Estimates, from a fitted model

Columns: ML-estimated enthalpy of formation [eV per atom]; ML-estimated highest phonon frequency [cm⁻¹]; ML-estimated mean atomic volume [Å³ per atom]; ML-estimated bulk modulus [GPa]; ML-estimated thermal conductivity [W m⁻¹ K⁻¹]
ScC2: -0.29 1642 11.40 125 56
SrH2PdSSe2: -0.8 1676 20.1 30.7 1.42
Dy2Zr2O7 pyrochlore: -3.8 780 13.15 169 1.92
ZrBr4: -1.6 287 33.3 10.6 0.93
Ga4P5: -0.48 408 20.1 81 23.2
PtI2: -0.16 190 32.3 21.7 2.54
YH: -0.62 911 16.77 66 25.6
In8Li6Bi4S21: -0.8 354 21.9 49.3 0.93
GeOs2: 0.11 281 14.17 286 8.6
AlO3: -2.1 970 9.31 125 12.4
NaReTe4: -0.25 234 30.0 25.3 1.39
Rb4CdF6: -2.8 321 20.4 30.5 1.13
Fe23C6: 0.05 665 10.10 170 13.2
Mn2ZnS3: -1.0 330 20.6 60 3.26
Ag2MnO3: -1.0 628 12.36 109 2.09
Sr3Ga2Se6: -1.6 279 27.4 39.5 0.80